Estimated by a model fitted to DFT

When YMg(111) [Pm3̄m] covered by Hf₂Si(001) [I4/mcm] is calculated with estimated r2SCAN+rVV10, the work of separation is 2.64 J/m².

We ran estimated r2SCAN+rVV10 on MgPdF₆(0001) [R3̄] covered by Pd₅B₂(100) [C2/c] (remark: this method failed a lab check: work of separation) and found that its work of separation is 2.2 J/m².

We ran estimated r2SCAN+rVV10 on KMgF₃(100) [Pm3̄m] covered by Dy(101̄0) [P6₃/mmc] (remark: this method failed a lab check: work of separation) and found that its work of separation is 0.88 J/m².

We ran estimated r2SCAN+rVV10 on SrN₆(001) [Fddd] covered by Gd₂BiO₂(103) [I4/mmm] (remark: this method failed a lab check: work of separation) and found that its work of separation is 0.75 J/m².

When R32 Ni3Se2(10-11) on Pm-3m Ti3AlN(110) is calculated with estimated r2SCAN+rVV10, the work of separation is 3.61 J/m².

We ran estimated r2SCAN+rVV10 on V₃Sn(100) [Pm3̄n] covered by Ta₂Ni(101) [I4/mcm] and found that its work of separation is 4.81 J/m².

When Ca₃VN₃(001) [Cmcm] covered by WB(001) [I4₁/amd] is calculated with estimated r2SCAN+rVV10 (remark: this method failed a lab check: work of separation), the work of separation is 2.32 J/m².

When the AlN(101̄0)/Os(0001) interface is calculated with estimated r2SCAN+rVV10 (remark: this method failed its lab check), the work of separation is 2.95 J/m².

When PbSe(111) [Fm3̄m] covered by In₆S₇(001) [P2₁/m] is calculated with estimated r2SCAN+rVV10, the work of separation is 0.29 J/m².

We ran estimated r2SCAN+rVV10 on Fm-3m Pd(100) on P63/mmc Ti3Al(0001) and found that its work of separation is 5.35 J/m².

When Sr₃SiO(100) [Pnma] covered by MgTi₂O₅(001) [Cmcm] is calculated with estimated r2SCAN+rVV10, the work of separation is 1.19 J/m².

We ran estimated r2SCAN+rVV10 on Co₂AlSi₂(112̄0) [P3̄m1] covered by Ni₃C(101̄4) [R3̄c] and found that its work of separation is 4.1 J/m².